Estimates from a network trained on simulations for real and hypothetical materials (not calculations)

At the ML-r2SCAN+rVV10 level, tetragonal Al₂TeSe₂ (I4₁md, No. 109) shows a mean linear thermal expansion at 300 K of 9.1 ppm/K. At the ML-r2SCAN level, the (001) surface of GdAlO3 (Pnma) (from the bulk band edges) shows an ionization energy of 6.72 eV. At the ML-HSE06 + SOC level, the In₀.₂₅Al₀.₅₆₂₅Ga₀.₁₈₇₅As/ZnTe₀.₆₈₇₅S₀.₃₁₂₅ interface, pseudomorphic on InAs(001) (remark: this method failed a lab check) shows a hole barrier from the first layer into the second of 0.10 eV. At the ML-r2SCAN level, Y solute in Ru at 550 K shows a free energy of segregation to grain boundaries of -1.13 eV. According to ML-r2SCAN+rVV10 with HSE06 band edges, BaSnO₃(110) (Pm3̄m) covered by GaS(0001) (P6₃/mmc) has a valence offset (film less substrate) of 1.63 eV. At the ML-r2SCAN+rVV10 with HSE06 band edges level, Pnma Sb2Se3(100) on Fm-3m Ar(100) shows a valence offset (film less substrate) of 5.54 eV. At the ML-r2SCAN+rVV10 level, monoclinic NiGeSeS₂ (C2/m, No. 12) (temperature: 300 K) shows an isotopically pure lattice thermal conductivity of 12.4 W/(m K). According to ML-r2SCAN, rhombohedral YSc₂Mg₉ (R3̄m, No. 166) has an estimated band gap of 0.00 eV. At the ML-r2SCAN+rVV10 level, InBi(001) (P4/nmm) on top of InN(101̄0) (P6₃mc) (remark: this method failed a lab check) shows a work of separation of 1.10 J/m². At the ML-r2SCAN and r2SCAN+rVV10 level, triclinic Sc₂Te₂S (P1̄, No. 2) shows an electronic permittivity of 10.1. According to ML-r2SCAN, a cubic HfCoBi(100) slab (F4̄3m, No. 216) has a surface energy of 1.84 J/m2. At the ML-r2SCAN+rVV10 with HSE06 band edges level, Pnma Pd3B(010) on P-3m1 Ge2Sb2Te5(0001) (remark: this method failed a lab check) shows an electron barrier of 0.10 eV. At the ML-r2SCAN+rVV10 with HSE06 band edges level, the LaRu₂(110) (Fd3̄m)/CuI(112̄0) (P6₃mc) interface (remark: this method failed a lab check) shows an electron barrier of 1.43 eV. At the ML-HSE06 + SOC level, Si0.96875Ge0.03125/Ge on GaAs(110) (remark: this method failed a lab check) shows a hole barrier from the first layer into the second of -0.58 eV. According to ML-r2SCAN+rVV10, Rh(001)/Ta₂O₅(110) (B-type pentoxide structure) (remark: this method failed a lab check) has a work of separation of 1.50 J/m². At the ML-r2SCAN level, orthorhombic Sc₃RhAl (Cmcm, No. 63) shows a plasma frequency of 2.53 eV.